Surrogate-model predictions

Q: What does surrogate r2SCAN+rVV10 give for a ZrB12(100) [Fm-3m]/Ca3Ti2O7(110) [Cmc21] stack (remark: this method failed a lab check: work of separation)?
A: The work of separation is 1.58 J/m².

Task: estimate the surrogate r2SCAN+rVV10 result for a Cu3Au(100) [Pm-3m]/KAuO2(010) [Pmmm] stack (remark: this method failed a lab check: work of separation).
Answer: work of separation 0.35 J/m²

Task: estimate the surrogate r2SCAN+rVV10 result for an AgCd2GaS4(010) [Pmn21]/TlInSe2(100) [I4/mcm] stack.
Answer: work of separation 0.36 J/m²

Q: What does surrogate r2SCAN+rVV10 give for a ThN(100) [Fm-3m]/TiN(100) [Fm-3m] stack?
A: The work of separation is 1.49 J/m².

Task: estimate the surrogate r2SCAN+rVV10 result for a Ti3AlC(110) [Pm-3m]/Ta3B2(111) [P4/mbm] stack.
Answer: work of separation 4.96 J/m²

Q: What does surrogate r2SCAN+rVV10 give for Pm-3m LaSn3(111) on Cmc21 Ag2GeS3(010) (remark: this method failed a lab check: work of separation)?
A: The work of separation is 1.03 J/m².

Q: What does surrogate r2SCAN+rVV10 give for a Gd2BiO2(103) [I4/mmm]/RbDyO2(10-14) [R-3m] stack (remark: this method failed a lab check: work of separation)?
A: The work of separation is 0.89 J/m².

Task: estimate the surrogate r2SCAN+rVV10 result for Pm-3m TmIn3(100) on Cmcm Nb2B3(010).
Answer: work of separation 3.64 J/m²

Q: What does surrogate r2SCAN+rVV10 give for Im-3m Cr(100) on P6/mmm HfB2(10-11)?
A: The work of separation is 3.97 J/m².

Q: What does surrogate r2SCAN+rVV10 give for a ZrO2(111) [Fm-3m]/CdTe(111)B [F-43m] stack?
A: The work of separation is 0.32 J/m².

Task: estimate the surrogate r2SCAN+rVV10 result for a Ta2B(001) [I4/mcm]/AgLaOS(102) [P4/nmm] stack (remark: this method failed a lab check: work of separation).
Answer: work of separation 2.28 J/m²

Q: What does surrogate r2SCAN+rVV10 give for a Bi3Se4(0001) [R-3m]/PtGe(001) [Pnma] stack?
A: The work of separation is 0.94 J/m².

Task: estimate the surrogate r2SCAN+rVV10 result for a NbBO4(100) [I41/amd]/ZnGeAs2(101) [I-42d] stack.
Answer: work of separation 0.77 J/m²

Task: estimate the surrogate r2SCAN+rVV10 result for Immm Ti3B4(001) on I41/amd Sn(100).
Answer: work of separation 2.82 J/m²

Task: estimate the surrogate r2SCAN+rVV10 result for a SrHg(100) [Pm-3m]/KMgF3(100) [Pm-3m] stack (remark: this method failed a lab check: work of separation).
Answer: work of separation 1.04 J/m²

Q: What does surrogate r2SCAN+rVV10 give for a CaZn2As2(0001) [P-3m1]/HfO2(110) [Fm-3m] stack?
A: The work of separation is 1.24 J/m².

Q: What does surrogate r2SCAN+rVV10 give for P6/mmm ThNi2(0001) on F-43m ZnSe(111)B (remark: this method failed a lab check: work of separation)?
A: The work of separation is 2.07 J/m².

Task: estimate the surrogate r2SCAN+rVV10 result for a Na(110) [Im-3m]/ZrO2(111) [P21/c] stack (remark: this method failed a lab check: work of separation).
Answer: work of separation 0.67 J/m²

Task: estimate the surrogate r2SCAN+rVV10 result for a LuIr2(111) [Fd-3m]/Te(10-10) [P3121] stack (remark: this method failed a lab check: work of separation).
Answer: work of separation 2.65 J/m²

Task: estimate the surrogate r2SCAN+rVV10 result for a Mg(0001) [P63/mmc]/NbP(103) [I41md] stack.
Answer: work of separation 1.81 J/m²

Q: What does surrogate r2SCAN+rVV10 give for a Ti2AlC(0001) [P63/mmc]/P(010) [Cmce] stack (remark: this method failed a lab check: work of separation)?
A: The work of separation is 3.49 J/m².

Q: What does surrogate r2SCAN+rVV10 give for a Nb2Se(001) [C2/m]/V2AlC(0001) [P63/mmc] stack?
A: The work of separation is 2.84 J/m².

Task: estimate the surrogate r2SCAN+rVV10 result for a BaAg2(011) [Imma]/Sm(0001) [P63/mmc] stack.
Answer: work of separation 1.41 J/m²

Task: estimate the surrogate r2SCAN+rVV10 result for I-4 ZnAl2Se4(100) on I41/amd TiO2(112).
Answer: work of separation 0.72 J/m²

Q: What does surrogate r2SCAN+rVV10 give for Fm-3m Cs2ZrCl6(111) on P63mc PbI2(0001) [4H polytype]?
A: The work of separation is 0.18 J/m².

Task: estimate the surrogate r2SCAN+rVV10 result for a LaGa2(10-11) [P6/mmm]/Ge4As2Te7(0001) [R-3m] stack (remark: this method failed a lab check: work of separation).
Answer: work of separation 0.9 J/m²

Task: estimate the surrogate r2SCAN+rVV10 result for Pm-3m Cu3Au(111) on Pm-3m ErMg(111).
Answer: work of separation 2.94 J/m²

Q: What does surrogate r2SCAN+rVV10 give for Fm-3m PrH2(111) on R-3c ScBO3(10-11) (remark: this method failed a lab check: work of separation)?
A: The work of separation is 0.96 J/m².

Q: What does surrogate r2SCAN+rVV10 give for a MnF2(100) [P42/mnm]/CaZnF4(112) [I41/a] stack?
A: The work of separation is 0.85 J/m².

Task: estimate the surrogate r2SCAN+rVV10 result for a Mo3B2(201) [P4/mbm]/LaS(100) [Fm-3m] stack.
Answer: work of separation 1.9 J/m²

Q: What does surrogate r2SCAN+rVV10 give for a CoPt(101) [P4/mmm]/WTe2(001) [Pmn21] stack?
A: The work of separation is 1.21 J/m².

Task: estimate the surrogate r2SCAN+rVV10 result for a K(110) coating on C-terminated Ti3AlC(111) (remark: this method has passed no lab check, and failed one on pairs that react).
Answer: work of separation 1.27 J/m²